Calculated results with some random noise added

At the approximate HSE level, a complex of a C dopant on an O site and a Cl dopant on an O site in baddeleyite (zirconium oxide) (remark: a level of C_O–Cl_O may be missing) shows a binding energy Eb (positive means attraction) for n-type limit, EF = Ec of 0.36 eV.

At the approximate HSE level, Ca on Ga's site next to Hf on Ga's site in β-Ga2O3 in C2/m shows a binding energy Eb (positive means attraction) for Ca_Ga[−1] + Hf_Ga[+1] → (Ca_Ga-Hf_Ga)[0] of 0.76 eV.